Estimates, from a fitted model

Assume the ML-estimated Debye temperature of Fe3K2As3 is 260 K.
The ML-estimated Debye temperature Θ_D of Fe0.49Ni0.51 [Fm-3m] at room temperature is 431 kelvin.
Typical ML-estimated Debye temperature of MgP3: 357 kelvins
Property summary for Sr2BeP2 (space group Cmc21): ML-estimated Debye temperature, 340 K.
The ML-estimated Debye temperature θ_D of HoAl2.4Ge1.6Rh6 has a value of 318 K.
Ba1.96Sr0.04YCu3O6.85's room-temperature ML-estimated Debye temperature θ_D is 366 K.
Near room temperature, the ML-estimated Debye characteristic temperature of ScSeFe4 is 390 K.
Under ambient conditions, Ba2As2O7 has an ML-estimated Debye temperature of 271 kelvins.
For comparison, BaSrFeO4 has an ML-estimated Debye temperature of 393 K.
For Sc2SrAs2: ML-estimated θ_D ≈ 280 K
Using Fm-3m Ni2InSm? Its ML-estimated Debye temperature θ_D is 248 K.
Hi all, just a reminder that the ML-estimated Debye temperature Θ_D of CaSb12Os4 is 281 K.